Surrogate-model predictions

[surrogate HSE06] monoclinic HfO2 (P21/c), (B_Hf + Li_Hf) complex (remark: shallow levels aren't counted): acceptor level (0/-) below Ec = 4.53 eV
[ML-estimated HSE06] 3C-SiC (F-43m), S on C's site next to interstitial Li: complex binding energy (positive means attraction) for S_C (q = +2) + Li_i (q = +1) ⇌ (S_C–Li_i) (q = +3) = -0.96 eV